Learned estimates of DFT results for possibly hypothetical materials.

1. glassy Mg0.54Al0.28Si0.18O1.32: ML-r2SCAN with HSE06's shift (remark: a learned potential made the glass; this method failed a lab check) estimated Tauc bandgap E_g 5.1 eV
2. glassy Nb0.6Si0.16Al0.16B0.08O2.18: ML-r2SCAN with HSE06's shift (remark: a learned potential made the glass; this method failed a lab check) estimated Tauc bandgap E_g 4.3 eV
3. glassy Ge0.19As0.52Te0.19Se0.1: ML-r2SCAN with HSE06's shift (remark: a learned potential made the glass; this method failed a lab check) estimated Tauc bandgap E_g 0.7 eV
4. amorphous Al70La13Mo9Hf8 oxide: ML-r2SCAN with HSE06's shift (remark: a learned potential made the glass; this method failed a lab check) estimated Tauc bandgap E_g 4.2 eV
5. amorphous Ta85Ni15 oxide: ML-r2SCAN with HSE06's shift (remark: a learned potential made the glass; this method failed a lab check) estimated Tauc bandgap E_g 4.6 eV
6. amorphous Ge16Al6Sn43Se35: ML-r2SCAN with HSE06's shift (remark: a learned potential made the glass; this method failed a lab check) estimated Tauc bandgap E_g 0.4 eV
7. amorphous Ti65N35 oxide: ML-r2SCAN with HSE06's shift (remark: a learned potential made the glass; this method failed a lab check) estimated Tauc bandgap E_g 3.8 eV
8. non-crystalline In0.68Si0.32: ML-r2SCAN with HSE06's shift (remark: a learned potential made the glass; this method failed a lab check) estimated Tauc bandgap E_g 0.7 eV